ML-DD-RSH-CAM predicts that a Eu(Cd) center in CdZnSe2 in I-42d (remark: further charges may be stable) has a trap level E_t − E_v (+1/0) of 0.7 eV.
ML-r²SCAN+rVV10 with HSE06 band edges predicts that a Nd(Ca) center in Ca9As2S6 in Pmm2 (remark: further charges may be stable; 4f levels left out) has a trap level E_t − E_v (+1/0) of 1.5 eV.
ML-r²SCAN with HSE06 band edges predicts that Tb on Cd's site in CdSiAsP in Cc (remark: further charges may be stable; 4f levels left out) has a trap level E_t − E_v (+1/0) of 1.7 eV.
ML-HSE06 gives a F(O) center in HgCd2O3 in R-3m (remark: further charges may be stable) a trap level E_t − E_v (+1/0) of 1.3 eV.
ML-HSE06 gives a Va(As) center in Zn2Sn2Sb3As in C2 (remark: further charges may be stable) a trap level E_t − E_v (+1/0) of 0.1 eV.
ML-HSE06 predicts that Ge on Sb's site in NbRuSb in F-43m (remark: further charges may be stable) has a trap level E_t − E_v (+1/0) of 0.1 eV.
ML-r²SCAN with HSE06 band edges gives a Va(S) center in CsYZnS3 in Cmcm (remark: further charges may be stable) a trap level E_t − E_v (+1/0) of 1.8 eV.
ML-r²SCAN with HSE06 band edges predicts that a Cd(i) center in CaCd7O8 in P3m1 (remark: further charges may be stable) has a trap level E_t − E_v (+1/0) of 1.5 eV.
ML-DD-RSH-CAM predicts that a Va(O) center in BaCa4O5 in C2/m (remark: further charges may be stable) has a trap level E_t − E_v (+1/0) of 4.9 eV.
ML-HSE06 gives a F(S) center in Mo2Se3S in P3m1 (remark: further charges may be stable) a trap level E_t − E_v (+1/0) of 0.5 eV.
ML-HSE06 gives interstitial Li in ZnF2 in P42/mnm (remark: further charges may be stable) a trap level E_t − E_v (+1/0) of 6.1 eV.
ML-HSE06 predicts that a Zr(La) center in La2Ag2O2TeSe in P4mm (remark: further charges may be stable) has a trap level E_t − E_v (+1/0) of 1.8 eV.